# A fitted model's guesses for known or invented materials (not calculations)

* Ag4HfF10 [I4/m, tetragonal]: ML-r2SCAN meta-GGA plasma energy ħω_p 0.56 eV
* VRh4Ga3 [P4/mmm, tetragonal]: ML-r2SCAN meta-GGA plasma energy ħω_p 3.04 eV
* Ba8Zn8Ga8Ir7Rh [P-6m2, hexagonal]: ML-r2SCAN meta-GGA plasma energy ħω_p 2.78 eV
* Y2ZnIn3 [Fmmm]: ML-r2SCAN meta-GGA plasma energy ħω_p 3.89 eV
* La2HfZrPt2 [Ibam]: ML-r2SCAN meta-GGA plasma energy ħω_p 3.38 eV
* LaEu3Cu4Ge44 [P4/mmm, tetragonal]: ML-r2SCAN meta-GGA plasma energy ħω_p 2.17 eV
* YPd4CuSn2 [R-3m, rhombohedral]: ML-r2SCAN meta-GGA plasma energy ħω_p 5.46 eV
* Co4RuAl5 [P4/mmm, tetragonal]: ML-r2SCAN meta-GGA plasma energy ħω_p 3.83 eV
* RaAgAmSe3 [Cmcm, orthorhombic]: ML-r2SCAN+rVV10 plasma energy ħω_p 1.27 eV
* Ba2YMg2Bi4 [C2/m, monoclinic]: ML-r2SCAN+rVV10 plasma energy ħω_p 2.37 eV
* La3Sc3In2 [Pmmm]: ML-r2SCAN meta-GGA plasma energy ħω_p 2.62 eV
* Pd2Ni9Au [P4/mmm, tetragonal]: ML-r2SCAN meta-GGA plasma energy ħω_p 5.78 eV